Neural-network predictions for real and hypothetical materials (not first-principles results):

Li4CoTeO6 (C2), (10-1) surface
functional: ML-r²SCAN
IP: 4.6 eV

ZnInAlS4 (I-4), (100) surface
functional: ML-r²SCAN+rVV10
IP: 6.7 eV

Rb4Si5O12 (P-4), (001) surface
functional: ML-r²SCAN+rVV10
IP: 4.2 eV

BiBr3 (R-3c), (01-18) surface
functional: ML-r²SCAN+rVV10
IP: 6.9 eV

LiZnO2 (P2_1/c), (111) surface
functional: ML-r²SCAN+U+rVV10
IP: 5.1 eV

WO3 (Cmcm), (101) surface
functional: ML-r²SCAN
IP: 8.2 eV

GeSi4S6 (F-43m), (110) surface
functional: ML-r²SCAN
IP: 5.7 eV

CdSnS3 (Pna21), (010) surface
functional: ML-r²SCAN+rVV10
IP: 6.5 eV

K2PdSi5S12 (I4/mcm), (312) surface
functional: ML-r²SCAN
IP: 5.2 eV

CsLuO2 (R-3m), (0001) surface
functional: ML-r²SCAN+rVV10
IP: 1.7 eV

Cu2ZnSiTe2Se2 (C2), (100) surface
functional: ML-r²SCAN+rVV10
IP: 4.7 eV

Rb2ZnH4 (Pnma), (001) surface
functional: ML-r²SCAN
IP: 4.3 eV

NiGeRuO5 (I4/mmm), (100) surface
functional: ML-r²SCAN
IP: 5.7 eV

Hg2GaTe3I (Pmn21), (110) surface
functional: ML-r²SCAN+rVV10
IP: 5.6 eV

AlHfBO5 (P21/c), (001) surface
functional: ML-r²SCAN
IP: 7.3 eV

SnMo(PO4)2 (C2/m), (11-1) surface
functional: ML-r²SCAN
IP: 6.4 eV